Estimated by a model fitted to DFT

ML-estimated r2SCAN+rVV10 gives LaPd3(110) [Pm-3m] on top of AgBr(100) [Fm-3m] (remark: this method failed a lab check: work of separation) a work of separation of 1.68 J/m².
ML-estimated r2SCAN+rVV10 predicts that Pnma BiCuS2(001) on I-42d MgGeP2(001) has a work of separation of 0.92 J/m².
ML-estimated r2SCAN+rVV10 gives AuSn(10-10) [P63/mmc] on top of PtP2(100) [Pa-3] (remark: this method failed a lab check: work of separation) a work of separation of 1.63 J/m².
ML-estimated r2SCAN+rVV10 predicts that Fm-3m Ag(111) on Cmcm InI(010) (remark: this method failed a lab check: work of separation) has a work of separation of 0.73 J/m².
ML-estimated r2SCAN+rVV10 gives TaRu(111) [P4/mmm] on top of ZnSnF6(01-12) [R-3] (remark: this method failed a lab check: work of separation) a work of separation of 2.65 J/m².
ML-estimated r2SCAN+rVV10 gives Ni3P(110) [I-4] on top of SrNb4O6(001) [P4/mmm] a work of separation of 1.5 J/m².
ML-estimated r2SCAN+rVV10 gives Cu2HgSiSe4(110) [Pmn21] on top of BaTe2(112) [I4/mcm] a work of separation of 0.59 J/m².
ML-estimated r2SCAN+rVV10 predicts that LaMg(110) [Pm-3m] on top of Ni3C(10-14) [R-3c] has a work of separation of 3.42 J/m².
ML-estimated r2SCAN+rVV10 gives HfB2(11-20) [P6/mmm] on top of Mo3Ga(100) [Pm-3n] a work of separation of 4.12 J/m².
ML-estimated r2SCAN+rVV10 predicts that Nb2GaC(0001) [P63/mmc] on top of TbMg(111) [Pm-3m] has a work of separation of 3.06 J/m².
ML-estimated r2SCAN+rVV10 predicts that Ti2AlN(0001) [P63/mmc] on top of Pt2Si(112) [I4/mmm] has a work of separation of 4.66 J/m².
ML-estimated r2SCAN+rVV10 gives P63/mcm Ta5N6(0001) on P-3m1 Ag2BaS2(0001) (remark: this method failed a lab check: work of separation) a work of separation of 1.98 J/m².
ML-estimated r2SCAN+rVV10 predicts that P21/m ZrTe3(10-1) on I4/mcm Pt3Ge(112) has a work of separation of 1.77 J/m².
ML-estimated r2SCAN+rVV10 predicts that PtCoO2(11-20) [R-3m] on top of MgF2(100) [P42/mnm] (remark: this method failed a lab check: work of separation) has a work of separation of 1.03 J/m².
ML-estimated r2SCAN+rVV10 gives P-62m Pt2Ge(10-10) on Fd-3m ScNi2(100) a work of separation of 4.67 J/m².
ML-estimated r2SCAN+rVV10 gives Cmc21 ZrGeTe4(010) on Pnma NdRhO3(100) a work of separation of 0.65 J/m².
ML-estimated r2SCAN+rVV10 gives Pt2Ge3(100) [Pnma] on top of Ti2N(110) [P42/mnm] a work of separation of 4.86 J/m².
ML-estimated r2SCAN+rVV10 gives NiB(110) [Cmcm] on top of Ra(110) [Im-3m] a work of separation of 2.11 J/m².
ML-estimated r2SCAN+rVV10 gives SrCaSi(001) [Pnma] on top of Te3SeO8(001) [P-1] a work of separation of 1.1 J/m².
ML-estimated r2SCAN+rVV10 predicts that YSi2(10-11) [P6/mmm] on top of TiW(111) [Fd-3m] [bcc (111)] has a work of separation of 3.68 J/m².
ML-estimated r2SCAN+rVV10 gives Cmcm Pd3S(001) on P-3m1 Hf2N2S(01-11) (remark: this method failed a lab check: work of separation) a work of separation of 1.6 J/m².
ML-estimated r2SCAN+rVV10 gives TiAl3(001) [I4/mmm] on top of BaZrO3(100) [Pm-3m] (remark: this method failed a lab check: work of separation) a work of separation of 1.53 J/m².
ML-estimated r2SCAN+rVV10 gives Pm-3m YbPd(110) on P63/mmc WSe2(0001) (remark: this method failed a lab check: work of separation) a work of separation of 1.01 J/m².
ML-estimated r2SCAN+rVV10 gives MgSc2S4(100) [Fd-3m] on top of RbI(100) [Fm-3m] a work of separation of 0.36 J/m².
ML-estimated r2SCAN+rVV10 predicts that AuSn4(110) [Ccce] on top of GaN(110) [F-43m] (remark: this method failed a lab check: work of separation) has a work of separation of 1.31 J/m².
ML-estimated r2SCAN+rVV10 predicts that Pm-3m TmTl(110) on P63/mmc Er(10-11) has a work of separation of 2.14 J/m².
ML-estimated r2SCAN+rVV10 predicts that BiVO4(010) [C2/c] on top of Cs2PbCl6(100) [Fm-3m] has a work of separation of 0.21 J/m².
ML-estimated r2SCAN+rVV10 gives InGaN2(110) [Pmc21] [wurtzite (10-10)] on top of SrMg2As2(10-11) [P-3m1] a work of separation of 1.29 J/m².
ML-estimated r2SCAN+rVV10 predicts that MgSiAs2(101) [I-42d] on top of SrF2(110) [Fm-3m] has a work of separation of 0.68 J/m².
ML-estimated r2SCAN+rVV10 predicts that Na(110) in contact with CoO-terminated PtCoO2(01−11) (remark: this method has passed no lab check, and failed one on pairs that react) has a work of separation of 1.51 J/m².
ML-estimated r2SCAN+rVV10 predicts that Ni(111) [Fm-3m] on top of MoTe2(001) [P21/m] has a work of separation of 1.55 J/m².
ML-estimated r2SCAN+rVV10 predicts that P4/mmm TiAlN2(001) [rock salt (100)] on F-43m AlAs(100) (remark: this method failed a lab check: work of separation) has a work of separation of 1.94 J/m².